Estimated by a model fitted to DFT

ML-estimated HSE06 predicts that the complex formed by indium-site scandium and the indium vacancy in CuAu-I ordered InGaAs2 (long-range-ordered alloy) has a pairing energy (isolated defects minus complex) for neutral defects of 0.11 eV.
ML-predicted HSE06 predicts that the complex formed by gallium-site beryllium and arsenic-site fluorine in GaAs has a pairing energy (isolated defects minus complex) for (Be_{Ga}-F_{As})[1-] formed from Be_{Ga}[1-] + F_{As}[0] of 0.52 eV.